Crystal & Theory & Remark & Estimated Tauc gap [eV] \\
\hline
amorphous Ti30Al30Sr27Hf13 oxide & ML-r²SCAN with HSE06's shift & a learned potential made the glass; this method failed a lab check & 4.7 \\
amorphous 85.7SiO$_2$–7.4Nb$_2$O$_5$–6.9P$_2$O$_5$ (mol%) & ML-r²SCAN with HSE06's shift & a learned potential made the glass; this method failed a lab check & 4.9 \\
amorphous 86CaO–14GeO$_2$ (mol%) & ML-r²SCAN with HSE06's shift & a learned potential made the glass; this method failed a lab check & 4.3 \\
amorphous Al67Se22P11 oxide & ML-r²SCAN with HSE06's shift & a learned potential made the glass; this method failed a lab check & 4.9 \\
a-Sb$_{31}$As$_5$Se$_{48}$Te$_{16}$ & ML-r²SCAN with HSE06's shift & a learned potential made the glass; this method failed a lab check & 1.1 \\
amorphous Ge4Te73Se23 & ML-r²SCAN with HSE06's shift & a learned potential made the glass; this method failed a lab check & 0.6 \\
amorphous 38ZnO–32SnO$_2$–30SiO$_2$ (mol%) & ML-r²SCAN with HSE06's shift & a learned potential made the glass; this method failed a lab check & 3.1 \\
amorphous 96.4HfO$_2$–2.1Y$_2$O$_3$–1.6Al$_2$O$_3$ (mol%) & ML-r²SCAN with HSE06's shift & a learned potential made the glass; this method failed a lab check & 5.5 \\
a-Si$_{0.63}$Zr$_{0.23}$Mg$_{0.14}$O$_{1.544}$N$_{0.211}$ & ML-r²SCAN with HSE06's shift & a learned potential made the glass; this method failed a lab check & 4.8 \\
amorphous 96.4HfO$_2$–3.6Lu$_2$O$_3$ (mol%) & ML-r²SCAN with HSE06's shift & a learned potential made the glass; this method failed a lab check & 5.5 \\
amorphous 40.8Ta$_2$O$_5$–40GeO$_2$–13.1La$_2$O$_3$–6.2TeO$_2$ (mol%) & ML-r²SCAN with HSE06's shift & a learned potential made the glass; this method failed a lab check & 4.8 \\
a-Al$_{19}$Te$_{53}$Ag$_{28}$ & ML-r²SCAN with HSE06's shift & a learned potential made the glass; this method failed a lab check & 1.0 \\